compound; symmetry; method; unscreened Drude plasma energy [eV]
intermetallic LaMg₄Ga₂; R3̄m; ML-r2SCAN meta-GGA; 3.92
intermetallic LaFeAu₄; P6̄m2; ML-r2SCAN meta-GGA; 3.28
intermetallic VNi₁₂Ga₃; P4/mmm; ML-r2SCAN meta-GGA; 2.47
Ca2Mg3Ni20Ir5; I4/mmm; ML-r2SCAN meta-GGA; 3.11
Ca₂B₃Si; R3̄m; ML-r2SCAN meta-GGA; 3.91
Sr₆Au₃P (strontium gold phosphide); P2₁/c; ML-r2SCAN meta-GGA; 1.47
Hf₂LaGe₂ (hafnium lanthanum germanide); P4/mbm; ML-r2SCAN meta-GGA; 2.72
SrCaSi₄ (strontium calcium silicide); Pbam; ML-r2SCAN meta-GGA; 3.14
intermetallic Fe₃Mn₂Co; P4/mmm; ML-r2SCAN meta-GGA; 4.12
Ti₄C₂AsSe; P6̄m2; ML-r2SCAN meta-GGA; 3.25
CuAuTe; C2/m; ML-r2SCAN+rVV10; 3.18
LaAu₄B₆ (lanthanum gold boride); Cmmm; ML-r2SCAN meta-GGA; 4.21
ScYNi₂Ge₄ (scandium yttrium nickel germanide); Amm2; ML-r2SCAN meta-GGA; 4.40
LaAg₄Si₈ (lanthanum silver silicide); I4/mmm; ML-r2SCAN meta-GGA; 3.99
AgRhAs (silver rhodium arsenide); P2₁3; ML-r2SCAN+rVV10; 3.12
Sc2Ir2Ga3; C2/m; ML-r2SCAN meta-GGA; 4.11
YRuSi; Pnma; ML-r2SCAN meta-GGA; 2.94
Y2PdAl8; P4/mmm; ML-r2SCAN meta-GGA; 4.89
Er2NiSn6; Cmmm; ML-r2SCAN meta-GGA; 4.64
intermetallic Ta₅W₂Mn₅; C2/m; ML-r2SCAN meta-GGA; 3.01
intermetallic NbGa₁₂Pd; R3̄; ML-r2SCAN meta-GGA; 4.47
Ir₆CaSrO₆F₁₀; P4/nmm; ML-r2SCAN meta-GGA; 1.91
FeTe4; Pmna; ML-r2SCAN+rVV10; 2.04
LaHg2Al2; P4/nmm; ML-r2SCAN meta-GGA; 4.43
Sr6Pt2Cu; P-31m; ML-r2SCAN meta-GGA; 2.35
YMnNbGePt₈; F4̄3m; ML-r2SCAN meta-GGA; 3.02
intermetallic Ba₂La₂Zn₄Au₃; I4/mmm; ML-r2SCAN meta-GGA; 3.46
intermetallic W₂Ru₉Pt; P4/mmm; ML-r2SCAN meta-GGA; 5.72
intermetallic Y₂Zr₃Ga₃; Pmmm; ML-r2SCAN meta-GGA; 2.92
Y₈PTe₄S₃; R3̄m; ML-r2SCAN+rVV10; 2.88
intermetallic ScZr₃Ni₈; R3m; ML-r2SCAN meta-GGA; 2.82
intermetallic Ti₃Al₂; P4₂/mnm; ML-r2SCAN meta-GGA; 1.80